Estimated by a model fitted to DFT

monoclinic HfO2, nearest-neighbour configuration of the Ni_i defect and the Li interstitial | estimated HSE06 (remark: shallow levels aren't counted) | transition level above valence band (+1/0): 5.01 eV
crystalline InGaZnO4, with Ga and Zn ordered in rows, nearest-neighbour pair of Lu occupying one In site and the Mg_Ga substitutional defect | estimated HSE06 (remark: shallow levels aren't counted) | transition level below conduction band (0/-1): 2.52 eV